Machine-learning estimates, not calculations

hafnia (Pca2₁), lutetium substitutional on hafnium next to an iron substitutional on hafnium | surrogate HSE06 (remark: shallow levels aren't counted) | charge-state transition level (2+/1+) referenced to the VBM 0.29 eV